These calculated values have been blurred a little, so none is exact.

We consider an oxygen vacancy neighboring oxygen-site carbon in monoclinic hafnium dioxide, for which the approximate hybrid DFT (HSE06) pair binding energy (isolated defects minus complex) for neutral defects is about 3.85 eV.
For the pair binding energy (isolated defects minus complex) for neutral defects for arsenic-site tellurium neighboring arsenic-site nitrogen in zinc-blende gallium(III) arsenide, the approximate hybrid DFT (HSE06) value is -0.38 eV.
The value we adopt for the approximate hybrid DFT (HSE06) pair binding energy (isolated defects minus complex) for neutral defects of a nitrogen vacancy neighboring nitrogen-site oxygen in zinc-blende boron nitride (remark: O_N–v_N can rearrange into a lower defect; v_N can rearrange into a lower defect) is 2.6 eV.
With approximate hybrid DFT (HSE06), the pair binding energy (isolated defects minus complex) for neutral defects for oxygen-site fluorine neighboring oxygen-site fluorine in rhombohedral lanthanum aluminum oxide (R-3c) is about -0.43 eV.
Property: pair binding energy (isolated defects minus complex) for neutral defects; system: oxygen-site chlorine neighboring zirconium-site aluminum in monoclinic zirconium oxide (P2_1/c); approximate hybrid DFT (HSE06) value: about 5.4 eV.
Within the approximate hybrid DFT (HSE06) approximation, the pair binding energy (isolated defects minus complex) for neutral defects for a hydrogen interstitial neighboring sulfur-site chlorine in 2H-molybdenum(IV) sulfide (P6_3/mmc) takes the value about 0.7 eV.
For the pair binding energy (isolated defects minus complex) for neutral defects for oxygen-site nitrogen neighboring oxygen-site fluorine in tetragonal germanium oxide, the approximate hybrid DFT (HSE06) value is about 2.63 eV.
Evaluating the pair binding energy (isolated defects minus complex) for neutral defects for an oxygen vacancy neighboring copper-site sodium in dicopper oxide (Pn-3m) with approximate hybrid DFT (HSE06) gives about -0.25 eV.
Modelling O on N's site next to S on N's site in BN (F-43m) with approximate hybrid DFT (HSE06), one finds that the pair binding energy (isolated defects minus complex) for neutral defects is about 2.24 eV.
Approximate hybrid DFT (HSE06) puts the pair binding energy (isolated defects minus complex) for neutral defects for S on Si's site next to Se on Si's site in diamond cubic Si (Fd-3m) at 1.92 eV.
As for a hydrogen interstitial neighboring aluminum-site gallium in α-aluminium oxide (R-3c), the pair binding energy (isolated defects minus complex) for neutral defects with approximate hybrid DFT (HSE06) comes out at 0.32 eV.
Within the approximate hybrid DFT (HSE06) approximation, the pair binding energy (isolated defects minus complex) for neutral defects for an oxygen interstitial neighboring a carbon interstitial in 4H-carborundum takes the value 2.6 eV.
With approximate hybrid DFT (HSE06), the pair binding energy (isolated defects minus complex) for neutral defects for hafnium-site tantalum neighboring hafnium-site scandium in hafnium zirconate (Pc, alloy in an ordered configuration) is about 4.27 eV.
The table lists the approximate hybrid DFT (HSE06) pair binding energy (isolated defects minus complex) for neutral defects for silicon-site magnesium neighboring silicon-site aluminum in β-trisilicon tetranitride (P6_3/m) as 0.5 eV.
